Machine-learning estimates, not calculations

Formula & Method & Remark & Work of separation [J/m²] \\
\hline
film of rock-salt PaAs(100) on orthorhombic CaAg(001) & ML-predicted r2SCAN+rVV10 & - & 1.4 \\
Pm-3m Fe4N(111) on P6/mmm LaZn5(0001) & ML-predicted r2SCAN+rVV10 & - & 3.45 \\
film of bcc Li(110) on hexagonal NbN(10-10) & ML-predicted r2SCAN+rVV10 & - & 2.39 \\
film of trigonal HfSe$_{2}$(0001) on orthorhombic YCuS$_{2}$(100) & ML-predicted r2SCAN+rVV10 & - & 0.27 \\
R-3 CrGeTe3(0001) on Imma Ca3GeO(011) & ML-predicted r2SCAN+rVV10 & - & 0.71 \\
film of tetragonal Mo$_{3}$B$_{2}$(201) on tetragonal RbN$_{3}$(112) & ML-predicted r2SCAN+rVV10 & this method failed a lab check: work of separation & 0.94 \\
Pm-3m RbMnF3(100) on Fm-3m Ba2MgWO6(100) & ML-predicted r2SCAN+rVV10 & - & 2.07 \\
film of cubic Rb$_{3}$AuO(110) on cubic AgSbF$_{6}$(110) & ML-predicted r2SCAN+rVV10 & - & 1.08 \\